Rough figures, taken from calculations and perturbed at random

Within approximate HSE06, Al at an In site paired with Zr in place of one In atom in bixbyite In2O3 is found to have a binding energy for all-neutral constituents of -0.02 eV.

A complex of As at a site normally held by C and As occupying one C site at nearest-neighbour separation in diamond (C) was studied in approximate HSE06 (remark: As_C–As_C(0) has rearranged away from the named sites; the host may rearrange around As_C–As_C(0); As_C–As_C(0) may not be converged), where its neutral complex dissociation energy equals 0.65 eV.

Within approximate HSE06, substitutional zinc on the gallium sublattice next to a H_i interstitial in β-Ga2O3 (C2/m) is found to have a binding energy (positive if they attract) (Zn_Ga(0) + H_i(+1) → Zn_Ga–H_i(+1)) of 0.3 eV.

A single O interstitial with a vacancy on the Si sublattice as its nearest neighbour in zinc-blende SiGe (F-43m) (an ordered alloy) was studied in approximate HSE06 (remark: v_Si–O_i(-2) can rearrange into a lower defect), where its association energy for v_Si(-2) + O_i(0) → v_Si–O_i(-2) equals 0.77 eV.

A single Ti vacancy adjacent to one Nb atom in place of a host Ti atom in anatase TiO2 was studied in approximate HSE06 (remark: the host may rearrange around Nb_Ti–v_Ti(+1); the host may rearrange around v_Ti(0)), where its pair binding energy at total charge +1 equals 0.4 eV.

Within approximate HSE06, the B_Al-N_i complex in wurtzite AlN is found to have a binding energy of the complex formed via B_Al(+1) + N_i(+1) → B_Al–N_i(+2) of 2.1 eV.

The In_Ga-Sn_Ga complex in wurtzite GaN was studied in approximate HSE06, where its energy gain upon In_Ga(0) + Sn_Ga(+1) → In_Ga–Sn_Ga(+1) equals 0.11 eV.

Within approximate HSE06, Ge on Si's site next to a vacancy of N in beta-Si3N4 is found to have a binding energy (positive if they attract) (Ge_Si(0) + v_N(-2) → Ge_Si–v_N(-2)) of 1.53 eV.

A complex of Al on the Si site and interstitial O in 4H-SiC (P63mc) was studied in approximate HSE06, where its fixed-charge binding energy for Al_Si(-1) + O_i(+1) → Al_Si–O_i(0) equals 1.23 eV.

Substitutional Sn on the Hf site next to Lu occupying one Hf site in monoclinic HfO2 (P21/c) was studied in approximate HSE06, where its binding energy of the pair in charge state -1 equals 0.07 eV.

Within approximate HSE06, Na substituting for Cu directly beside a single Mg atom replacing Cu in cuprite Cu2O is found to have a binding energy (positive if they attract) (Mg_Cu(+1) + Na_Cu(0) → Mg_Cu–Na_Cu(+1)) of 0.52 eV.

C on the O site paired with C on the O site in α-quartz SiO2 was studied in approximate HSE06, where its neutral binding energy equals 4.9 eV.